orthorhombic FeAl₆(001)/orthorhombic barium metasilicate (001) stack by ML-r2SCAN+rVV10 with HSE06 band edges (remark: this method failed a lab check) -> electron barrier 1.10 eV
hexagonal Ti₂AlC(0001)/tetragonal tin dioxide (110) stack by ML-r2SCAN+rVV10 with HSE06 band edges (remark: this method failed a lab check) -> electron barrier -0.58 eV
P4132 Ta3Al2C(110) on R-3m TlBiS2(0001) by ML-r2SCAN+rVV10 with HSE06 band edges (remark: this method failed a lab check) -> electron barrier -0.45 eV
orthorhombic Nb₂B₃(010)/rhombohedral CuRhO₂(101̄4) stack by ML-r2SCAN+rVV10 with HSE06 band edges (remark: this method failed a lab check) -> electron barrier 1.22 eV
hexagonal zirconium(101̄0)/SrTe₂(112) [I4/mcm] stack by ML-r2SCAN+rVV10 with HSE06 band edges (remark: this method failed a lab check) -> electron barrier 0.43 eV
cubic PdCu₃(110)/tetragonal neodymium oxytelluride (103) stack by ML-r2SCAN+rVV10 with HSE06 band edges (remark: this method failed a lab check; 4f levels left out) -> electron barrier 1.06 eV
monoclinic molybdenum ditelluride (001)/orthorhombic barium metasilicate (001) stack by ML-r2SCAN+rVV10 with HSE06 band edges (remark: this method failed a lab check) -> electron barrier 4.39 eV
Pm-3m TiRu(100) on Fm-3m CaF2(110), fit 4 by ML-r2SCAN+rVV10 with HSE06 band edges (remark: this method failed a lab check) -> electron barrier 2.29 eV
P42/mnm IrO2(100) on Pnma BaSi2O5(100), fit 2 by ML-r2SCAN+rVV10 with HSE06 band edges (remark: this method failed a lab check) -> electron barrier 5.17 eV
Fm-3m Cu(111) on Im-3 IrSb3(110) by ML-r2SCAN+rVV10 with HSE06 band edges (remark: this method failed a lab check) -> electron barrier 0.77 eV
hexagonal tungsten carbide (101̄0)/hexagonal cadmium bromide (0001) [4H polytype] stack by ML-r2SCAN+rVV10 with HSE06 band edges (remark: this method failed a lab check) -> electron barrier 1.44 eV
I4/mmm In(001) on R-3m GeSb2Te4(0001) by ML-r2SCAN+rVV10 with HSE06 band edges (remark: this method failed a lab check) -> electron barrier -0.15 eV
tetragonal Ti₅Se₄(110)/triclinic magnesium pyrovanadate (001) stack by ML-r2SCAN+rVV10 with HSE06 band edges (remark: this method failed a lab check) -> electron barrier 0.45 eV
monoclinic Ni₃Sn₄(100)/rhombohedral RbSmO₂(101̄4) stack by ML-r2SCAN+rVV10 with HSE06 band edges (remark: this method failed a lab check; 4f levels left out) -> electron barrier 1.79 eV
Cmcm V2B3(111) on Imma Zn2SnO4(010) [spinel (110)] by ML-r2SCAN+rVV10 with HSE06 band edges (remark: this method failed a lab check) -> electron barrier 0.14 eV
tetragonal chromium dioxide (110)/cubic strontium titanate (100) stack by ML-r2SCAN+rVV10 with HSE06 band edges (remark: this method failed a lab check) -> electron barrier 1.90 eV
tetragonal NbIr(110)/orthorhombic Sr₃P₄(110) stack by ML-r2SCAN+rVV10 with HSE06 band edges (remark: this method failed a lab check) -> electron barrier 0.53 eV
orthorhombic SrSn(111)/tetragonal Ba₄As₂O(001) stack by ML-r2SCAN+rVV10 with HSE06 band edges (remark: this method failed a lab check) -> electron barrier 0.17 eV
cubic diiridium phosphide (100)/cubic calcium pyroniobate (110) stack by ML-r2SCAN+rVV10 with HSE06 band edges (remark: this method failed a lab check) -> electron barrier 1.01 eV
hexagonal Zr₅Al₃C(101̄0)/tetragonal zinc fluoride (110) stack by ML-r2SCAN+rVV10 with HSE06 band edges (remark: this method failed a lab check) -> electron barrier 0.94 eV
hexagonal Pt₂Ge(101̄0)/monoclinic Ag₂ZnSiS₄(010) stack by ML-r2SCAN+rVV10 with HSE06 band edges (remark: this method failed a lab check) -> electron barrier 1.63 eV
hexagonal magnesium diboride (101̄1)/orthorhombic strontium stannate (010) stack by ML-r2SCAN+rVV10 with HSE06 band edges (remark: this method failed a lab check) -> electron barrier -0.03 eV
tetragonal Ta₃B₂(110)/tetragonal tungsten trioxide (001) stack by ML-r2SCAN+rVV10 with HSE06 band edges (remark: this method failed a lab check) -> electron barrier -0.96 eV
cubic SmRh(110)/rhombohedral gallium borate (101̄4) stack by ML-r2SCAN+rVV10 with HSE06 band edges (remark: this method failed a lab check; 4f levels left out) -> electron barrier 1.64 eV
tetragonal iridium oxide (100)/orthorhombic scandium(III) selenide (001) stack by ML-r2SCAN+rVV10 with HSE06 band edges (remark: this method failed a lab check) -> electron barrier 0.89 eV
cubic gold(111)/orthorhombic AgCu₂PS₄(010) stack by ML-r2SCAN+rVV10 with HSE06 band edges (remark: this method failed a lab check) -> electron barrier 1.49 eV
cubic MgAg(100)/cubic cadmium selenide (110) stack by ML-r2SCAN+rVV10 with HSE06 band edges (remark: this method failed a lab check) -> electron barrier -0.14 eV
cubic zirconium nitride (100)/rhombohedral KPrS₂(101̄4) stack by ML-r2SCAN+rVV10 with HSE06 band edges (remark: this method failed a lab check; 4f levels left out) -> electron barrier 0.19 eV
P63/mmc Ti2AlC(0001) on F-43m GaSb(110) by ML-r2SCAN+rVV10 with HSE06 band edges (remark: this method failed a lab check) -> electron barrier 0.34 eV
Fm-3m YP(100) on C2/m In2Si2O7(010) by ML-r2SCAN+rVV10 with HSE06 band edges (remark: this method failed a lab check) -> electron barrier 0.92 eV
R-3m Pt3Te4(0001) on R-3m YOF(01-12) by ML-r2SCAN+rVV10 with HSE06 band edges (remark: this method failed a lab check) -> electron barrier 3.77 eV
cubic gold(100)/rhombohedral bismuth telluride (0001) stack by ML-r2SCAN+rVV10 with HSE06 band edges (remark: this method failed a lab check) -> electron barrier -0.69 eV